Learned estimates of DFT results for real and hypothetical materials (not calculations)

ML-r²SCAN with hybrid band edges gives GaN covered by a-La0.9Al0.1O1.5 (remark: a learned potential made the glass; this method failed a lab check) a conduction band offset (La0.9Al0.1O1.5 relative to GaN) of 1.82 eV.
ML-r²SCAN with hybrid band edges gives amorphous Zr0.8Al0.2O1.38N0.35 on 4H-SiC (remark: a learned potential made the glass; this method failed a lab check) a conduction band offset (Zr0.8Al0.2O1.38N0.35 relative to 4H-SiC) of 0.00 eV.
ML-r²SCAN with hybrid band edges predicts that amorphous Al0.7Zn0.3O1.35 on InGaAs2 (remark: a learned potential made the glass; this method failed a lab check) has a conduction band offset (Al0.7Zn0.3O1.35 relative to InGaAs2) of 2.16 eV.
ML-r²SCAN with hybrid band edges predicts that 4H-SiC covered by a-Sc0.8Al0.2O1.5 (remark: a learned potential made the glass; this method failed a lab check) has a conduction band offset (Sc0.8Al0.2O1.5 relative to 4H-SiC) of 0.80 eV.
ML-r²SCAN with hybrid band edges gives amorphous Ga0.5Hf0.5O1.5N0.17 on Si (remark: a learned potential made the glass; this method failed a lab check) a conduction band offset (Ga0.5Hf0.5O1.5N0.17 relative to Si) of 0.72 eV.
ML-r²SCAN with hybrid band edges predicts that single-layer MoS2 covered by a-B2Hf2O7 (remark: a learned potential made the glass; this method failed a lab check) has a conduction band offset (B2Hf2O7 relative to MoS2) of 2.53 eV.
ML-r²SCAN with hybrid band edges predicts that amorphous Ti0.6Hf0.4O2 on monolayer WS2 (remark: a learned potential made the glass; this method failed a lab check) has a conduction band offset (Ti0.6Hf0.4O2 relative to WS2) of 0.50 eV.
ML-r²SCAN with hybrid band edges predicts that amorphous Al0.7La0.3O1.5 on GaP (remark: a learned potential made the glass; this method failed a lab check) has a conduction band offset (Al0.7La0.3O1.5 relative to GaP) of 1.77 eV.
ML-r²SCAN with hybrid band edges predicts that Ge covered by a-Al0.9Nd0.1O1.5 (remark: a learned potential made the glass; this method failed a lab check; 4f levels left out) has a conduction band offset (Al0.9Nd0.1O1.5 relative to Ge) of 2.86 eV.
ML-r²SCAN with hybrid band edges gives 4H-SiC covered by a-Al0.8Sm0.2O1.5 (remark: a learned potential made the glass; this method failed a lab check; 4f levels left out) a conduction band offset (Al0.8Sm0.2O1.5 relative to 4H-SiC) of 0.93 eV.
ML-r²SCAN with hybrid band edges predicts that amorphous Si0.7Ru0.3O1.22N0.52 on Si (remark: a learned potential made the glass; this method failed a lab check) has a conduction band offset (Si0.7Ru0.3O1.22N0.52 relative to Si) of 1.29 eV.
ML-r²SCAN with hybrid band edges predicts that 4H-SiC covered by a-Y0.8Nb0.2O1.7 (remark: a learned potential made the glass; this method failed a lab check) has a conduction band offset (Y0.8Nb0.2O1.7 relative to 4H-SiC) of -0.17 eV.